A machine-learned model estimated all of the following values to approximate the stated functional; they are not calculations or measurements. Some random noise has been added.

According to ML-estimated HSE, the cumulative binding energy for a vacancy decorated with three Se and one Te on adjacent substitutional sites in diamond cubic Si (Fd-3m) (remark: all defects neutral) equals about 10.52 eV.
[ML-estimated HSE] The binding energy (positive if they attract) (between neutral defects) for Al_Ge–Fe_Ge in zinc-blende Si0.5Ge0.5 (an ordered alloy) is 0.6 eV.
Question: For the O_{N}–Be_{B} center in hexagonal boron nitride, what is the binding energy (positive if they attract) (between neutral defects) in ML-estimated HSE? Answer: 5.6 eV.
The ML-estimated HSE functional places the binding energy (positive if they attract) (between neutral defects) for Bi on Ge's site next to Bi on Ge's site in diamond-cubic Ge (Fd-3m) at 0.03 eV.
We consider an overlayer of Os(0001) on W-terminated WC(0001) (tungsten carbide structure) with 10.3 atoms/nm² of N at the buried interface (remark: not checked against measurements), for which the ML-estimated r²SCAN relaxed work of adhesion is 3.17 J m-2.
Q: What is the ML-estimated HSE binding energy (neutral defects, positive = bound) for the S_O–Li_Mg pair in magnesium monoxide (MgO) (Fm-3m)? A: about 0.85 eV.
Turning to Mo(110) bonded to ZrO2(210) (polar orthorhombic hafnia structure) with 7.8e14 atoms/cm² of C in between (remark: this method failed a lab check: a work of adhesion's change between two substrates), the ML-estimated r2SCAN+rVV10 interfacial work of separation (both surfaces relaxed, impurity retained by the one that binds it more strongly) amounts to about 1.2 J m-2.
We consider a film of Sr(111) on W-terminated WC(0001) (tungsten carbide structure) with N at a dose of 1.0e15 cm^-2 at the interface (remark: this method has passed no lab check, and failed one on pairs that react), for which the ML-estimated r2SCAN+rVV10 work of separation (relaxed separated slabs minus the joined interface, per unit area, with the impurity on its preferred side) is 2.98 J m-2.
The ML-estimated HSE result for the complex binding energy for neutral defects (> 0 is attractive) of Scᵢ–Oᵢ in zinc-blende Si₀.₅Ge₀.₅ (an ordered alloy) is 1.37 eV.
For a system consisting of Sn on SiGe(110) with P on a host lattice site at the interface (remark: an idealized interface), the ML-estimated r²SCAN bulk-to-interface transfer energy (dopant energy at the best interface site minus that in the semiconductor) is about -1.26 eV.
Based on ML-estimated r²SCAN, the relaxed work of separation (cost per unit area of detaching the film, with the impurity on the more favourable face) for Ta(110) deposited over Cl impurities at 3.9e14 cm⁻² on ZrO2(001) (tetragonal zirconia structure) (remark: not checked against measurements) is estimated at 0.2 J m-2.
